A fitted model's guesses for known or invented materials (not simulated directly)

ML-PBEsol run on Hf6AlSn (P4/mmm) finished: bulk modulus = 119 GPa